{"compound": "CrGeTe3 in bilayer form", "method": "ML-r²SCAN+rVV10", "remark": "this method failed a lab check", "work of separation W_sep [J m⁻²]": 0.29}
{"compound": "bilayer MoO2Cl2", "method": "ML-r²SCAN+rVV10", "remark": "this method failed a lab check", "work of separation W_sep [J m⁻²]": 0.20}
{"compound": "bilayer CrSe2", "method": "ML-r²SCAN+rVV10", "remark": "this method failed a lab check", "work of separation W_sep [J m⁻²]": 0.44}
{"compound": "Pb3As2Te6 in bilayer form", "method": "ML-r²SCAN+rVV10", "remark": "this method failed a lab check", "work of separation W_sep [J m⁻²]": 0.35}